Estimated by a model fitted to DFT

[ML-predicted r2SCAN+rVV10] tetragonal MnPd(001) on top of fcc Ag(111): work of separation = 2.46 J/m²
[ML-predicted r2SCAN+rVV10] tetragonal Nb3B2(110) on top of tetragonal PbF4(001) (remark: this method failed a lab check: work of separation): work of separation = 6.51 J/m²
[ML-predicted r2SCAN+rVV10] trigonal HfTe2(0001) on top of cubic YPt3(111): work of separation = 1.18 J/m²
[ML-predicted r2SCAN+rVV10] hexagonal Dy(0001) on top of δ-NbN(100): work of separation = 2.9 J/m²
[ML-predicted r2SCAN+rVV10] rhombohedral Ti8C5(01-15) on top of orthorhombic Nb2B3(010): work of separation = 4.38 J/m²
[ML-predicted r2SCAN+rVV10] CsCl-type PrHg(111) on top of cubic BaSe(100) (remark: this method failed a lab check: work of separation): work of separation = 0.84 J/m²
[ML-predicted r2SCAN+rVV10] cubic Ca(111) on top of NaTl-type LiGa(111): work of separation = 1.06 J/m²
[ML-predicted r2SCAN+rVV10] cubic LiBr(100) on top of hexagonal Si3N4(10-10): work of separation = 1.2 J/m²
[ML-predicted r2SCAN+rVV10] orthorhombic Na2PtO2(010) on top of C-type Pr2O3(110): work of separation = 1.28 J/m²
[ML-predicted r2SCAN+rVV10] hexagonal NbAu2(10-11) on top of monoclinic Ir4Si5(001): work of separation = 3.1 J/m²
[ML-predicted r2SCAN+rVV10] hexagonal Pd2Si(10-10) on top of rhombohedral CuInO2(11-20) (remark: this method failed a lab check: work of separation): work of separation = 1.61 J/m²
[ML-predicted r2SCAN+rVV10] fcc Cu(110) on top of tetragonal TiAlN2(110) [rock salt (100)]: work of separation = 1.79 J/m²
[ML-predicted r2SCAN+rVV10] C15 MgCu2(111) on top of trigonal GeO2(10-11) (remark: this method failed a lab check: work of separation): work of separation = 2.61 J/m²
[ML-predicted r2SCAN+rVV10] Sr(001)/B-terminated VB2(0001) interface (remark: this method has passed no lab check, and failed one on pairs that react): work of separation = 2.61 J/m²
[ML-predicted r2SCAN+rVV10] MAX-phase Ti2AlN(0001) on top of tetragonal FeNi(001): work of separation = 5.11 J/m²
[ML-predicted r2SCAN+rVV10] tetragonal TmOI(001) on top of orthorhombic OsP2(101): work of separation = 0.38 J/m²
[ML-predicted r2SCAN+rVV10] P63/mmc Ti2GaN(10-10) on P63/mmc MoSe2(0001) (remark: this method failed a lab check: work of separation): work of separation = 0.55 J/m²
[ML-predicted r2SCAN+rVV10] orthorhombic PtGe2(110) on top of fcc Au(100): work of separation = 2.04 J/m²
[ML-predicted r2SCAN+rVV10] hexagonal WN(10-10) on top of tetragonal Bi2O2Se(103) (remark: this method failed a lab check: work of separation): work of separation = 0.94 J/m²
[ML-predicted r2SCAN+rVV10] NaTl-type LiGa(111) on top of palmierite-type Ba3P2O8(0001) (remark: this method failed a lab check: work of separation): work of separation = 0.62 J/m²
[ML-predicted r2SCAN+rVV10] P6/mmm YB2(10-10) on Imm2 SrSi6N8(010) (remark: this method failed a lab check: work of separation): work of separation = 3.21 J/m²
[ML-predicted r2SCAN+rVV10] cubic LaSe(100) on top of tetragonal Sr2TiO4(001) (remark: this method failed a lab check: work of separation): work of separation = 0.76 J/m²
[ML-predicted r2SCAN+rVV10] P4/mmm CoPt(100) on Im-3m Fe(110): work of separation = 4.39 J/m²
[ML-predicted r2SCAN+rVV10] bcc Li(110) on top of orthorhombic HfSi(001): work of separation = 1.97 J/m²
[ML-predicted r2SCAN+rVV10] Fm-3m Ir(111) on I4/mcm Fe2B(101): work of separation = 4.79 J/m²
[ML-predicted r2SCAN+rVV10] hexagonal Re(0001) on top of trigonal Ge2As2Te5(0001) (remark: this method failed a lab check: work of separation): work of separation = 1.79 J/m²
[ML-predicted r2SCAN+rVV10] cubic Sc3InN(100) on top of δ-NbN(100): work of separation = 3.91 J/m²
[ML-predicted r2SCAN+rVV10] Al(111) on GeO2(110) (rutile structure) (remark: this method failed a lab check: a work of adhesion's change between two substrates): work of separation = 1.46 J/m²
[ML-predicted r2SCAN+rVV10] Heusler Co2MnSn(111) on top of C15 HfMo2(111): work of separation = 5.13 J/m²
[ML-predicted r2SCAN+rVV10] W(110)/Pd-terminated PdCoO2(0001) interface (remark: this method has passed no lab check, and failed one on pairs that react): work of separation = 6.04 J/m²
[ML-predicted r2SCAN+rVV10] Cmc21 Bi2GeO5(100) on I41/amd TiO2(101): work of separation = 1.31 J/m²
[ML-predicted r2SCAN+rVV10] Na(110)/LaScO3(100) interface (remark: this method failed a lab check: a work of adhesion's change between two substrates): work of separation = 0.68 J/m²